Machine-learning estimates, not calculations

Pt(001) on top of NbC(110) (rock salt structure) / surrogate r²SCAN+rVV10 (remark: this method has passed no lab check, and failed one on pairs that react) / separation work: 4.7 J/m^2
R-3m PdCoO2(01-12) on Cmc21 Ag2GeS3(110) / surrogate r²SCAN+rVV10 (remark: this method failed a lab check: work of separation) / ideal work of separation (W_sep): 1.1 J/m^2
tetragonal WSi2(001) on top of bcc Na(100) / surrogate r²SCAN+rVV10 / ideal work of separation (W_sep): 1.5 J/m^2
orthorhombic BaSiO3(001) on top of tetragonal SnO2(101) / surrogate r²SCAN+rVV10 / ideal work of separation (W_sep): 1.6 J/m^2
P63/mmc Ru(10-10) on C2/m Ni3Sn4(20-1) / surrogate r²SCAN+rVV10 / ideal work of separation (W_sep): 3.6 J/m^2
tetragonal NbP(001) on top of tetragonal Nb5Si3(100) / surrogate r²SCAN+rVV10 / ideal work of separation (W_sep): 4.4 J/m^2
cubic SiC2N4(110) on top of tetragonal Ba2PbO4(110) / surrogate r²SCAN+rVV10 / ideal work of separation (W_sep): 0.4 J/m^2
tetragonal PbTiO3(100) on top of β-ThCl4(101) / surrogate r²SCAN+rVV10 / ideal work of separation (W_sep): 0.5 J/m^2
P41212 SiO2(001) on R-3c IrF3(10-14) / surrogate r²SCAN+rVV10 / ideal work of separation (W_sep): 2.5 J/m^2
R-3c Fe2O3(10-11) on Pnma MoO3(100) / surrogate r²SCAN+rVV10 / ideal work of separation (W_sep): 0.3 J/m^2
tetragonal CuAu(101) on top of fcc Rh(110) / surrogate r²SCAN+rVV10 / ideal work of separation (W_sep): 3.3 J/m^2
F-43m AgI(100) on F-43m GaN(110) / surrogate r²SCAN+rVV10 / ideal work of separation (W_sep): 0.5 J/m^2
P4/mmm CuAu(101) on P63/mmc Al5C3N(0001) / surrogate r²SCAN+rVV10 (remark: this method failed a lab check: work of separation) / ideal work of separation (W_sep): 1.5 J/m^2
L12 HfIr3(111) on top of hexagonal Na3Sb(10-10) / surrogate r²SCAN+rVV10 (remark: this method failed a lab check: work of separation) / ideal work of separation (W_sep): 1.3 J/m^2
Sc(0001) on top of HfO2(210) (polar orthorhombic hafnia structure) / surrogate r²SCAN+rVV10 (remark: this method failed a lab check: a work of adhesion's change between two substrates) / separation work: 2.2 J/m^2
CsCl-type NdHg(110) on top of monoclinic TiO(20-1) / surrogate r²SCAN+rVV10 / ideal work of separation (W_sep): 2 J/m^2
Cmcm ZrSi2(021) on Pnma IrGe(011) / surrogate r²SCAN+rVV10 / ideal work of separation (W_sep): 2.7 J/m^2
orthorhombic TiSi(001) on top of β-Lu2Si2O7(010) / surrogate r²SCAN+rVV10 (remark: this method failed a lab check: work of separation) / ideal work of separation (W_sep): 1.4 J/m^2
L12 HfIr3(110) on top of cubic ZnSe(110) / surrogate r²SCAN+rVV10 (remark: this method failed a lab check: work of separation) / ideal work of separation (W_sep): 2.5 J/m^2
orthorhombic SrZrO3(101) on top of orthorhombic PtGeSe(010) / surrogate r²SCAN+rVV10 / ideal work of separation (W_sep): 0.7 J/m^2
cubic ZrRu(111) on top of cubic TaC(100) / surrogate r²SCAN+rVV10 / ideal work of separation (W_sep): 3.3 J/m^2
hexagonal PtSn(10-11) on top of orthorhombic Zn2SnO4(001) [spinel (100)] / surrogate r²SCAN+rVV10 (remark: this method failed a lab check: work of separation) / ideal work of separation (W_sep): 1.6 J/m^2
AuCu3-type TmIn3(100) on top of tetragonal W2B(101) / surrogate r²SCAN+rVV10 / ideal work of separation (W_sep): 3.2 J/m^2
L12 VRh3(111) on top of rutile IrO2(101) / surrogate r²SCAN+rVV10 / ideal work of separation (W_sep): 3.8 J/m^2
Pnma Pt3Ge2(101) on R-3m Bi(0001) / surrogate r²SCAN+rVV10 / ideal work of separation (W_sep): 0.9 J/m^2
orthorhombic Hf3AlN(001) on top of marcasite-type CuSe2(010) / surrogate r²SCAN+rVV10 / ideal work of separation (W_sep): 3 J/m^2
I4/mmm Mn2Au(110) on Pm-3m LaMg(100) / surrogate r²SCAN+rVV10 / ideal work of separation (W_sep): 2.2 J/m^2
rock-salt KF(100) on top of cubic CaSe(100) / surrogate r²SCAN+rVV10 / ideal work of separation (W_sep): 0.4 J/m^2
Pb(001) on top of ZrO2(−111) (baddeleyite structure) / surrogate r²SCAN+rVV10 (remark: this method failed a lab check: a work of adhesion's change between two substrates) / separation work: 0.4 J/m^2
Ca(001) on top of Si-ended Mo3Si(110) (A15 structure) / surrogate r²SCAN+rVV10 (remark: this method has passed no lab check, and failed one on pairs that react) / separation work: 2.2 J/m^2
AgMg(110) on top of MgTiO3(0001) (ilmenite structure) / surrogate r²SCAN+rVV10 (remark: this method failed a lab check: a work of adhesion's change between two substrates) / separation work: 1.1 J/m^2
F-43m InAs(110) on Fm-3m SnTe(110) / surrogate r²SCAN+rVV10 / ideal work of separation (W_sep): 0.7 J/m^2